Pnma K2SO4(100) on I-42d CuGaSe2(101) was studied in ML-r2SCAN+rVV10 with HSE06 band edges, where its valence band offset ΔEv (positive if lower in CuGaSe2) equals -2.45 eV.
P3121 GaAsO4(01-12) on P42/mnm MgF2(110) was studied in ML-r2SCAN+rVV10 with HSE06 band edges, where its valence band offset ΔEv (positive if lower in MgF2) equals 1.62 eV.
amorphous Sb63As15Ge13Si9 was studied in ML-r2SCAN+D3 (remark: a learned potential made the glass), where its energy of formation equals 0.01 eV/atom.
Within ML-r²SCAN, MgMn7In14Te7Se22 (C2/m) is found to have an electron effective mass of 0.198 mₑ.
Within ML-r2SCAN+rVV10, the Re(0001)/NiSi2(111) interface (remark: this method failed a lab check) is found to have an interfacial work of separation of 3.75 J m⁻².
Within ML-r2SCAN with HSE06 band edges, Se on Ca's site in CaAs2O6 (P-31m) (in the growth that favours it most) (remark: further charges may be stable) is found to have a defect formation enthalpy with the Fermi energy at midgap of 2.21 eV.
HfAsSe4 (C2/m) was studied in ML-r²SCAN, where its estimated band-gap energy equals 0.00 eV.
Within ML-GGA-PBEsol, Ta2MoO7(010) surface (Amm2) is found to have a WF of 5.24 eV.
Sr2Dy6Ta2TeS14O5 (P-1) was studied in ML-r²SCAN, where its electronic contribution to the dielectric constant from r2SCAN equals 6.10.
Mg3U2Si12Mo4O6 (Pmmm) was studied in ML-r²SCAN, where its estimated band-gap energy equals 0.00 eV.
the In0.875Ga0.125As–In0.5Al0.5As0.875P0.125 heterointerface, pseudomorphic on GaSb(001) was studied in ML-HSE06 + SOC (remark: this method failed a lab check), where its valence band offset ΔEv (positive if lower in In0.5Al0.5As0.875P0.125) equals 0.15 eV.
Within ML-r2SCAN+rVV10, amorphous Ga21As4S69Se6 (remark: a learned potential made the glass) is found to have a formation energy E_f of -0.27 eV/atom.
Within ML-r2SCAN+rVV10, amorphous Sb52Zn24In24 oxide (remark: a learned potential made the glass) is found to have a mass density of 6.26 g/cm³.
Within ML-r2SCAN+rVV10 with HSE06 band edges, single-layer SnO in contact with Mo(111) (remark: this method failed a lab check) is found to have a Schottky barrier to the conduction band of 1.82 eV.
amorphous B13N26Si61 (mass density 2.972 g cm⁻³) was studied in ML-r2SCAN+rVV10 (remark: a learned potential made the glass), where its formation energy E_f equals -0.21 eV/atom.
Zn3P2S8 (I-4m2) was studied in ML-r²SCAN (remark: without LO-TO splitting), where its highest-frequency Γ mode without LO–TO splitting equals 581 cm^-1.